{"compound": "BiGaO3/SrTiO3 heterojunction on a (001) Ca0.5Pb0.5SnO3 substrate", "method": "an ML model of a dielectric-dependent hybrid + spin-orbit coupling", "remark": "this method failed a lab check", "valence band offset Ev(BiGaO3) − Ev(SrTiO3) [eV]": 0.52}